a hexagonal Ti$_{2}$GaN(0001) contact on orthorhombic germanium monosulfide (001) was studied in ML-r²SCAN+rVV10 with HSE06 band edges (remark: this method failed a lab check), where its Schottky barrier height for electrons equals 1.02 eV.